Surrogate-model predictions

| Crystal | Method | Remark | Work of separation [J/m²] |
|---|---|---|---|
| BeO₂H₂(001) [P2₁2₁2₁] covered by MoC(101̄0) [P6̄m2] | surrogate r2SCAN+rVV10 | this method failed a lab check: work of separation | 0.64 |
| MoO₂(101̄) [P2₁/c] covered by BaAg₅(112̄1) [P6/mmm] | surrogate r2SCAN+rVV10 | - | 1.32 |
| GaAs(100) [F4̄3m] covered by Ar(100) [Fm3̄m] | surrogate r2SCAN+rVV10 | - | 0.14 |
| Co(100) [Fm3̄m] covered by TiB(001) [Pnma] | surrogate r2SCAN+rVV10 | - | 4.42 |
| R-3c LaCuO3(11-20) on P4/mmm MnPd(101) | surrogate r2SCAN+rVV10 | - | 3.68 |
| TbAs(100) [Fm3̄m] covered by NiMnSb(100) [F4̄3m] | surrogate r2SCAN+rVV10 | - | 2.55 |
| Fm-3m Cu(111) on Immm RbO(011) | surrogate r2SCAN+rVV10 | this method failed a lab check: work of separation | 0.52 |
| CuZn(110)–corundum-type In₂O₃(011̄2) interface | surrogate r2SCAN+rVV10 | this method failed a lab check: a work of adhesion's change between two substrates | 1.55 |
| RbHoS₂(101̄4) [R3̄m] covered by K₂O(111) [Fm3̄m] | surrogate r2SCAN+rVV10 | - | 0.48 |
| Zr(0001)–LiAlO₂(100) interface | surrogate r2SCAN+rVV10 | this method failed a lab check: a work of adhesion's change between two substrates | 0.95 |
| TaAs(001) [I4₁md] covered by MnIr(112) [P4/mmm] | surrogate r2SCAN+rVV10 | - | 4.61 |
| InGaO₃(112̄0) [P6₃/mmc] covered by InGaAs₂(100) [P4̄m2] [zincblende (110)] | surrogate r2SCAN+rVV10 | - | 1.03 |
| Ni₃B(010) [Pnma] covered by V₂AlC(0001) [P6₃/mmc] | surrogate r2SCAN+rVV10 | - | 5.67 |
| Yb(111) [Fm3̄m] covered by NbSi₂(101̄0) [P6₂22] | surrogate r2SCAN+rVV10 | - | 2.63 |
| MgF₂(100) [P4₂/mnm] covered by Ta₅B₆(010) [Cmmm] | surrogate r2SCAN+rVV10 | this method failed a lab check: work of separation | 0.53 |
| BiO₂(100) [C2/c] covered by HfH₂(101) [I4/mmm] | surrogate r2SCAN+rVV10 | this method failed a lab check: work of separation | 2.61 |
| Zr₂Si(101) [I4/mcm] covered by TiAl₃(112) [I4/mmm] | surrogate r2SCAN+rVV10 | - | 3.02 |
| Pt₂B(0001) [P6₃/mmc] covered by InTe(111) [Fm3̄m] | surrogate r2SCAN+rVV10 | - | 2.26 |
| P63/mmc C(0001) on Cmcm ScSi(111) | surrogate r2SCAN+rVV10 | - | 0.29 |
| P63/mmc RhTe(10-10) on Pnma CoB(210) | surrogate r2SCAN+rVV10 | - | 1.74 |
| ThNi₂(0001) [P6/mmm] covered by WP₂(010) [Cmc2₁] | surrogate r2SCAN+rVV10 | - | 3.98 |
| SrPd₅(101̄0) [P6/mmm] covered by Co(101̄0) [P6₃/mmc] | surrogate r2SCAN+rVV10 | - | 3.03 |
| P6/mmm HfB2(10-11) on Pm-3m LaZn(110) | surrogate r2SCAN+rVV10 | - | 2.81 |
| TmNiSb(100) [F4̄3m] covered by MoP(101̄0) [P6̄m2] | surrogate r2SCAN+rVV10 | this method failed a lab check: work of separation | 2.55 |
| CoB(110) [Pnma] covered by Hf₃Te₂(001) [I4/mmm] | surrogate r2SCAN+rVV10 | - | 0.89 |
| Ni₃Si(100) [Pm3̄m] covered by Ca(100) [Fm3̄m] | surrogate r2SCAN+rVV10 | - | 2.64 |
| P42/nmc Nb4O5(201) on Fm-3m Yb(111) | surrogate r2SCAN+rVV10 | - | 1.88 |
| LiC(101) [Immm] covered by Hf₅Al₃N(101̄0) [P6₃/mcm] | surrogate r2SCAN+rVV10 | this method failed a lab check: work of separation | 1.16 |
| SrNb₄O₆(001) [P4/mmm] covered by Sr(101̄0) [P6₃/mmc] | surrogate r2SCAN+rVV10 | - | 1.9 |
| LaAlO₃(110) [Pm3̄m] covered by Cr₅B₃(001) [I4/mcm] | surrogate r2SCAN+rVV10 | this method failed a lab check: work of separation | 2.27 |
| AgLaOS(102) [P4/nmm] covered by YCuS₂(100) [Pnma] | surrogate r2SCAN+rVV10 | - | 0.98 |
| CaBr₂(110) [Pnnm] covered by CdZnTe₂(100) [P4̄m2] [zincblende (110)] | surrogate r2SCAN+rVV10 | - | 0.25 |